According to ML-r²SCAN, NaLiSiF6 [P312] (remark: without LO-TO splitting) has a highest-frequency Γ mode without LO–TO splitting of 722 cm-1.
At the ML-r²SCAN level, OsSi2P4 [P1] (remark: without LO-TO splitting) shows a highest-frequency Γ mode without LO–TO splitting of 543 cm-1.
At the ML-r²SCAN level, HfUK2N4 [P2/m] (remark: without LO-TO splitting) shows a highest-frequency Γ mode without LO–TO splitting of 687 cm-1.
At the ML-r2SCAN0 level, InMg6LiO8 [P4/mmm] (remark: without LO-TO splitting) shows a highest-frequency Γ mode without LO–TO splitting of 680 cm-1.
According to ML-r2SCAN+rVV10, KInSiS4 [Pnma] (remark: without LO-TO splitting) has a highest-frequency Γ mode without LO–TO splitting of 586 cm-1.
According to ML-r²SCAN, Ag2Sr2S3 [C2/m] (remark: without LO-TO splitting) has a highest-frequency Γ mode without LO–TO splitting of 281 cm-1.
At the ML-r2SCAN+U level, Ba3TiW2O9 [Ima2] (remark: without LO-TO splitting) shows a highest-frequency Γ mode without LO–TO splitting of 743 cm-1.
According to ML-r²SCAN, Hf3N4 [R-3m] (remark: without LO-TO splitting) has a highest-frequency Γ mode without LO–TO splitting of 710 cm-1.
At the ML-r²SCAN level, TaKO2F2 [Pca21] (remark: without LO-TO splitting) shows a highest-frequency Γ mode without LO–TO splitting of 903 cm-1.
At the ML-r2SCAN+U level, SnNi9O10 [C2/c] (remark: without LO-TO splitting) shows a highest-frequency Γ mode without LO–TO splitting of 554 cm-1.
According to ML-r²SCAN, TbBi2O4Cl [P4/mmm] (remark: without LO-TO splitting) has a highest-frequency Γ mode without LO–TO splitting of 541 cm-1.
At the ML-r²SCAN level, Mg5CdCu3SbIrO12 [R-3c] (remark: without LO-TO splitting) shows a highest-frequency Γ mode without LO–TO splitting of 724 cm-1.
At the ML-r²SCAN level, Tl2Cr2O7 (thallous dichromate) [P-1] (remark: without LO-TO splitting) shows a highest-frequency Γ mode without LO–TO splitting of 983 cm-1.
At the ML-r2SCAN+rVV10 level, Zn2La3P4 [C2/m] (remark: without LO-TO splitting) shows a highest-frequency Γ mode without LO–TO splitting of 325 cm-1.
At the ML-r²SCAN level, Mo2Y2ClO8F [C2/m] (remark: without LO-TO splitting) shows a highest-frequency Γ mode without LO–TO splitting of 992 cm-1.
According to ML-r2SCAN+U, CoSb2O4 [P42/m] (remark: without LO-TO splitting) has a highest-frequency Γ mode without LO–TO splitting of 732 cm-1.
At the ML-r²SCAN level, TaInSe2 [P63/mmc] (remark: without LO-TO splitting) shows a highest-frequency Γ mode without LO–TO splitting of 270 cm-1.
According to ML-r2SCAN+rVV10, UAs2O6 [C2/c] (remark: without LO-TO splitting) has a highest-frequency Γ mode without LO–TO splitting of 892 cm-1.
At the ML-r²SCAN level, In3AlMg11SbN13 [Pm] (remark: without LO-TO splitting) shows a highest-frequency Γ mode without LO–TO splitting of 712 cm-1.
At the ML-r²SCAN level, Na10SnGeAs6 [Cm] (remark: without LO-TO splitting) shows a highest-frequency Γ mode without LO–TO splitting of 281 cm-1.
At the ML-r2SCAN+U level, NiCuCrF6 [C2/c] (remark: without LO-TO splitting) shows a highest-frequency Γ mode without LO–TO splitting of 538 cm-1.
At the ML-r²SCAN level, Y3Bi5O12 [I-43m] (remark: without LO-TO splitting) shows a highest-frequency Γ mode without LO–TO splitting of 644 cm-1.
At the ML-r2SCAN+U+rVV10 level, CrTe (chromium(II) telluride) [P4/nmm] (remark: without LO-TO splitting) shows a highest-frequency Γ mode without LO–TO splitting of 240 cm-1.
At the ML-r²SCAN level, Bi3InGd2O9 [P-4] (remark: without LO-TO splitting) shows a highest-frequency Γ mode without LO–TO splitting of 618 cm-1.